Rough figures, taken from calculations and perturbed at random

monoclinic HfO2 (P2_1/c), complex of lutetium incorporated on the hafnium sublattice and scandium incorporated on the hafnium sublattice by approximate HSE06 (remark: the host may rearrange around Lu_Hf–Sc_Hf(+2); the host may rearrange around Lu_Hf–Sc_Hf(+1)) → transition level above valence band (+2/+1) 0.3 eV
4H-SiC, complex of boron incorporated on the carbon sublattice and gallium incorporated on the silicon sublattice by approximate HSE06 → transition level above valence band (-1/-2) 1.92 eV